At the ML-r2SCAN meta-GGA level, RaAlRhF8 (P-1) shows a non-SOC r2SCAN band gap of 2.43 eV.
At the ML-r2SCAN meta-GGA level, Cs3GePS5 (P2_1/c) shows a non-SOC r2SCAN band gap of 2.83 eV.
At the ML-r2SCAN meta-GGA level, Be3TeSe2 (Imm2) shows a non-SOC r2SCAN band gap of 2.58 eV.
According to ML-r2SCAN meta-GGA, double perovskite Ba2CaWO6 (Fm-3m) has a non-SOC r2SCAN band gap of 3.25 eV.
At the ML-r2SCAN meta-GGA level, BiP2O6F (C2221) shows a non-SOC r2SCAN band gap of 5.19 eV.
At the ML-r2SCAN meta-GGA level, K2SrCaZnH8 (P2/c) shows a non-SOC r2SCAN band gap of 3.66 eV.
At the ML-r2SCAN meta-GGA level, Sr4SnCeO8 (P2/m) shows a non-SOC r2SCAN band gap of 2.66 eV.
According to ML-r2SCAN meta-GGA, Zn10H17N3PbS2 (P-1) has a non-SOC r2SCAN band gap of 2.55 eV.
According to ML-r2SCAN meta-GGA, EuH2Br4 (Cc) has a non-SOC r2SCAN band gap of 1.15 eV.
According to ML-r2SCAN meta-GGA, VGeH6O2 (P212121) has a non-SOC r2SCAN band gap of 1.99 eV.
According to ML-r2SCAN meta-GGA, In2UO6 (Pnnm) has a non-SOC r2SCAN band gap of 2.15 eV.
At the ML-r2SCAN meta-GGA level, Na2Sn(SH)6 (R-3) shows a non-SOC r2SCAN band gap of 2.42 eV.
At the ML-r2SCAN meta-GGA level, PrSe2Br2 (C2/m) (remark: 4f levels left out) shows a non-SOC r2SCAN band gap of 1.04 eV.
According to ML-r2SCAN meta-GGA, RbCaGdCl6 (P312) has a non-SOC r2SCAN band gap of 4.45 eV.
According to ML-r2SCAN meta-GGA, RbNaThTe3 (Cmcm) has a non-SOC r2SCAN band gap of 2.05 eV.
At the ML-r2SCAN meta-GGA level, Na2CdPt2O6 (C2/m) shows a non-SOC r2SCAN band gap of 2.02 eV.
According to ML-r2SCAN meta-GGA, C10H14Cu2I2N4Se2 (P2_1/c) has a non-SOC r2SCAN band gap of 2.45 eV.
At the ML-r2SCAN meta-GGA level, YZnSiSe3 (Cmcm) shows a non-SOC r2SCAN band gap of 0.71 eV.
According to ML-r2SCAN meta-GGA, BaYAgS3 (C2/m) has a non-SOC r2SCAN band gap of 1.18 eV.
According to ML-r2SCAN meta-GGA, RbAgMgTe2 (I-4m2) has a non-SOC r2SCAN band gap of 2.03 eV.
According to ML-r2SCAN meta-GGA, K2HfBr6 (Pmm2) has a non-SOC r2SCAN band gap of 3.56 eV.
According to ML-r2SCAN meta-GGA, Cs3K2GaMo4O16 (I-42d) has a non-SOC r2SCAN band gap of 4.67 eV.
At the ML-r2SCAN meta-GGA level, YBiSe2S (P2_1/m) shows a non-SOC r2SCAN band gap of 1.54 eV.
According to ML-r2SCAN meta-GGA, CsTlGa2F8 (I-4) has a non-SOC r2SCAN band gap of 5.40 eV.